Task: estimate the ML-r²SCAN+rVV10 with HSE06 band edges result for a tetragonal HgCdTe₂(100) [zincblende (110)]/cubic BaZrO₃(100) stack.
Answer: valence band step from the substrate to the film 2.3 eV